# A fitted model's guesses for materials that may not exist

With ML-r2SCAN+rVV10, we obtain for P63/mmc Os(0001) on P-3m1 Zn3Sb2(0001) (remark: this method failed a lab check) an ideal work of separation (W_sep) of 2.48 J/m2.

With ML-HSE06 + spin-orbit coupling, we obtain for the junction between AlxGa1−xN (x = 0.5) and In0.3125Al0.3125Ga0.375N, (0001) orientation, at the in-plane lattice constant of GaN (remark: this method failed a lab check) a ΔEv (Al0.5Ga0.5N relative to In0.3125Al0.3125Ga0.375N) of -0.45 eV.

With ML-r2SCAN+rVV10, we obtain for a dilute Fe solute in Te (R-3m) a solution energy referenced to the solute's elemental chemical potential of 0.53 eV.

Calculations on rhombohedral Bi2Mg3Se6 (R3, #146) with ML-r2SCAN and r2SCAN+rVV10 yield a static dielectric constant κ of 21.4.

Calculations on a tetragonal AlInAs2(100) [zincblende (110)]/tetragonal PtS(100) stack with ML-r2SCAN+rVV10 (remark: this method failed a lab check) yield an ideal work of separation (W_sep) of 1.60 J/m2.

Calculations on monoclinic C16H18ClNO2 (P2_1, #4) with ML-r2SCAN+rVV10 yield a bulk modulus K of 11.9 GPa.

Calculations on monoclinic AuAg6S4 (Cm, #8) with ML-r²SCAN yield a bulk modulus K of 51.7 GPa.

Calculations on hexagonal Sn2Li2GeBr6F8 (P-6c2, #188) with ML-HSE yield a predicted E_gap of 3.15 eV.